Ag4Cu3CaO12 (space group Im-3), neutral Ca vacancy, Ca-rich by ML-r2SCAN+U => formation energy 8.9 eV
NbBr2F2 (space group Immm), Br and Nb on each other's sites, charge: 0 by ML-DFT (r2SCAN) => energy to exchange two nearby atoms 5.6 eV
amorphous Ge12Si78Te10 by ML-r2SCAN+rVV10 (remark: a learned potential made the glass) => Young's modulus 83 GPa
Re4OsC (space group P-3m1) by ML-DFT (r2SCAN) => predicted band gap 0.0 eV